Approximate values from a learned model (not simulated directly):

Calculations on the (11-1) surface of monoclinic CuClSeO [Cc] with ML-r2SCAN yield a surface energy σ of 0.16 J/m^2.
With ML-r2SCAN+rVV10 with HSE06 band edges, we obtain for a Te antisite on the Cd site in cubic ordered CdTe0.25Se0.75 [P-43m] (remark: further charges may be stable) a (-/0) charge transition level above the VBM of 1.46 eV.
With ML-r2SCAN, we obtain for the (011) surface of orthorhombic BaSiSe2S [Pnma] a DFT-r2SCAN adsorption energy of atomic fluorine of 0.19 eV.
Calculations on Mg3Mn4Co5P4O26 [P21/c] with ML-HSE06 yield a predicted energy band gap of 2.46 eV.
With ML-HSE06, we obtain for triclinic Cs8K18Mg3Tc12Se38 [P-1] an optical dielectric constant of 4.96.
Calculations on the diamond(110)–CaAu5 interface with ML-r2SCAN with HSE06 band edges (remark: this method failed a lab check) yield an n-type Schottky barrier height of 3.87 eV.
With ML-r2SCAN with HSE06's shift, we obtain for a-Al23.5Si10.4Ge3.4O62.8 (remark: a learned potential made the glass; this method failed a lab check) a predicted band gap energy by the Tauc method of 5.33 eV.
Calculations on hexagonal La4Y3Cr2Mo [P6_3/mcm] with ML-r2SCAN yield a direction-averaged coefficient of linear thermal expansion (CLTE) at room temperature of 10.9 ppm/K.
With ML-r2SCAN with HSE06 band edges, we obtain for P on As's site in PtAs2 [P21/c] (in the growth that favours it most) (remark: further charges may be stable) an E_form (EF at midgap) of 0.07 eV.
With ML-r2SCAN+rVV10, we obtain for amorphous antimony-tellurium-selenium-sulfur (44 at.% Sb, 5 at.% Te, 38 at.% Se and 13 at.% S) (remark: a learned potential made the glass) an E-modulus of 20.0 GPa.
With ML-r2SCAN+rVV10, we obtain for the MgF2(101) (rutile type)–Al(001) interface (remark: this method failed a lab check) an interfacial cleavage energy of 0.37 J/m^2.
Calculations on the R-3m RbErO2(0001)/Fm-3m NaF(100) interface with ML-r2SCAN+rVV10 with HSE06 band edges (remark: 4f levels left out) yield a valence band offset Ev(film) − Ev(substrate) of 6.15 eV.
Calculations on rhombohedral CdZnSeS [R3m] with ML-r2SCAN (remark: without LO-TO splitting) yield a highest Γ-point phonon frequency of 283 cm^-1.
Calculations on orthorhombic LaAs4Ga [Cmmm] with ML-r2SCAN yield a bulk modulus of 67 GPa.
With ML-r2SCAN with HSE06 band edges, we obtain for the In2AsP(001)–TiRu interface (remark: this method failed a lab check) an n-type Schottky barrier height of -0.06 eV.
With ML-r2SCAN+rVV10, we obtain for orthorhombic SrC3 [Immm] an E_f of -0.09 eV/atom.
With ML-r2SCAN, we obtain for a-Hf27Te6.3O66.7 (remark: a learned potential made the glass) a zero-frequency dielectric constant of 18.4.
Calculations on the Fm-3m Ar(110)/P6_3/m Si3N4(10-10) interface with ML-r2SCAN+rVV10 with HSE06 band edges yield a valence band offset Ev(film) − Ev(substrate) of -3.97 eV.
With ML-r2SCAN with HSE06 band edges, we obtain for the AlGaN2(000-1)–ScSb interface (remark: this method failed a lab check) an n-type Schottky barrier height of 1.55 eV.
Calculations on Sr2YIn8NiPd4 [R-3m] with ML-r2SCAN yield a predicted energy band gap of 0.00 eV.
With ML-PBEsol, we obtain for La4Pt3O12 [R-3] an optical dielectric constant of 7.63.
Calculations on rhombohedral CsLuPo2 [R-3m] with ML-HSE06 yield a predicted energy band gap of 1.61 eV.
With ML-r2SCAN, we obtain for the (0001) surface of trigonal Sc18Mo2TeO36 [P-3] an ionisation energy of 6.95 eV.
With ML-r2SCAN, we obtain for rhombohedral K4Ru(ClO2)6 [R-3] an optical dielectric constant of 2.85.